Crystal, Space group, Theory, Vibrational free energy (1000 K) [meV/atom]
SrAl2Si2, P-3m1, ML-DFT-r2SCAN, -311
Sr2LaNbN4, Pmn2_1, ML-DFT-r2SCAN, -279
YAl2Ge2, P-3m1, ML-DFT-r2SCAN, -362
K2MgSnSe4, I-42m, ML-DFT-r2SCAN, -455
Cu2TeS3, Imm2, ML-DFT-r2SCAN, -407
Y3AlMo4O14, I-42d, ML-DFT-r2SCAN, -199
BaSr3S6, P2_1/m, ML-r2SCAN+rVV10, -402
NdNiO4, I4_122, ML-r2SCAN+U, -227
Mn4N, Pm-3m, ML-DFT-r2SCAN, -296
PdIrF6, P312, ML-DFT-r2SCAN, -287
CaLaCoTiO6, Pc, ML-r2SCAN+U, -210
SrInGeF, P4_2/mmc, ML-r2SCAN+rVV10, -437